CsAg3HfSe4 (P-43m, #215) | ML-r²SCAN | E_g (r2SCAN, no SOC) 1.81 eV
RbCdScCl6 (P-31c, #163) | ML-r²SCAN | E_g (r2SCAN, no SOC) 4.43 eV